These calculated values have been blurred a little, so none is exact

| Crystal | Space group | Case | Theory | Remark | Trap level E_t − E_v (0/−1) [eV] |
|---|---|---|---|---|---|
| monoclinic HfO2 | P21/c | La on Hf's site next to Sr on Hf's site | approximate hybrid DFT (HSE06) | the host may rearrange around La_Hf–Sr_Hf(0); the host may rearrange around La_Hf–Sr_Hf(-1) | 0.66 |